Predictions of a model fitted to DFT (not simulated directly)

ML-r2SCAN+rVV10 run on Ce(001) on Ga2O3(010) (β-gallia structure) (remark: this method failed a lab check) finished: ideal work of separation = 3.22 J/m^2
ML-r2SCAN+rVV10 run on Ag(001)–W₂C(111) interface (remark: this method failed a lab check) finished: ideal work of separation = 2.46 J/m^2
ML-r2SCAN+rVV10 run on Au(111)–YOF(0001) interface (remark: this method failed a lab check) finished: ideal work of separation = 0.44 J/m^2
ML-r2SCAN+rVV10 run on CuAu(101)–Zr-terminated SrZrO₃(101) interface (remark: this method failed a lab check) finished: ideal work of separation = 1.15 J/m^2
ML-r2SCAN+rVV10 run on Sb(0001)–ZrO2-terminated BaZrO₃(001) interface (remark: this method failed a lab check) finished: ideal work of separation = 0.39 J/m^2
ML-r2SCAN+rVV10 run on CuAu(101) on LaInO3(001) (orthorhombic perovskite structure) (remark: this method failed a lab check) finished: ideal work of separation = 1.24 J/m^2
ML-r2SCAN+rVV10 run on RuAl(110) on TiO2-ended BaTiO3(001) (cubic perovskite structure) (remark: this method failed a lab check) finished: ideal work of separation = 1.97 J/m^2
ML-r2SCAN+rVV10 run on Pd(111)–rutile-type TiO₂(100) interface (remark: this method failed a lab check) finished: ideal work of separation = 0.79 J/m^2
ML-r2SCAN+rVV10 run on Mo(110)–CeO₂(111) interface (remark: this method failed a lab check) finished: ideal work of separation = 2.49 J/m^2
ML-r2SCAN+rVV10 run on Ca(001)–B-terminated MgB₂(101̄4) interface (remark: this method failed a lab check) finished: ideal work of separation = 1.78 J/m^2
ML-r2SCAN+rVV10 run on Mo(110)–KCl(110) interface (remark: this method failed a lab check) finished: ideal work of separation = 0.55 J/m^2
ML-r2SCAN+rVV10 run on Fe(110)–Li₂CO₃(001) interface (remark: this method failed a lab check) finished: ideal work of separation = 0.48 J/m^2
ML-r2SCAN+rVV10 run on Pd(111) on NbB(010) (CrB structure) (remark: this method failed a lab check) finished: ideal work of separation = 4.88 J/m^2
ML-r2SCAN+rVV10 run on Ta(110) on Ti-ended Ti2GaC(0001) (211 MAX structure) (remark: this method failed a lab check) finished: ideal work of separation = 4.93 J/m^2
ML-r2SCAN+rVV10 run on Ag(001) on Si-ended RuSi(111) (caesium chloride structure) (remark: this method failed a lab check) finished: ideal work of separation = 2.21 J/m^2
ML-r2SCAN+rVV10 run on Tl(0001) on LiAlO2(100) (γ-LiAlO2 structure) (remark: this method failed a lab check) finished: ideal work of separation = 0.35 J/m^2